Rough figures, taken from calculations and perturbed at random.

Going by approximate r2SCAN, the segregation energy per defect for a (11$\bar{2}$3) grain boundary in Ru with interstitial S at site 2 and substitutional S at the tight site should be about -1.56 eV.
Modelling the sodium-hydrogen pair (Na$_\text{Mg}$–H$_\text{i}$) in rock-salt magnesium monoxide with approximate r2SCAN, one finds that the transition level above valence band (0/-2) is about 4.32 eV.
At the approximate r2SCAN level, the migration barrier (in all three dimensions) for nickel diffusing interstitially in cubic zinc monosulfide (F$\bar{4}$3m, zinc-blende, neutral charge state) is 0.62 eV.
The predicted binding energy (positive if they attract) (between neutral defects) for the tin-zinc pair (Sn$_\text{Ga}$–Zn$_\text{Ga}$) in monoclinic indium gallium zinc oxide (P2/m, alloy in an ordered configuration), using approximate HSE06, is about 3.12 eV.
For 1L-BN/1L-ZrNBr (remark: this method failed a lab check: barrier for holes), approximate r2SCAN+rVV10 with HSE06 band edges gives the hole barrier from the lower sheet into the upper as -0.2 eV.
The approximate r2SCAN prediction for the unrelaxed work of separation of Ba3Ti on amorphous HfO2 (remark: a learned potential made the glass) is 2.38 J/m².
Within approximate HSE06, the metastable transition level above valence band (+4/+3) for the fluorine-nitrogen pair (F$_\text{O}$–N$_\text{O}$) in cubic yttrium sesquioxide comes to 0.8 eV.
The approximate r2SCAN segregation energy at the deepest site for Ti in Co at 650 K is -0.90 eV.
The approximate r2SCAN value of the binding energy (positive if they attract) (C_O(-2) + C_O(-2) → C_O–C_O(-4)) for the carbon-carbon pair (C$_\text{O}$–C$_\text{O}$) in orthorhombic hafnium(IV) oxide (Pca2$_1$) (remark: a level of C_O–C_O may be missing) is -0.70 eV.
The table lists the approximate r2SCAN with HSE06 band edges electron barrier for the Ga/AlGaN$_2$(000$\bar{1}$) interface (remark: this method failed its lab check) as about 2.12 eV.
The table lists the approximate r2SCAN+rVV10 work of separation for the CrN(100) [Fm$\bar{3}$m]/Ga$_2$O$_3$(100) [C2/m] interface as 2.69 J/m².
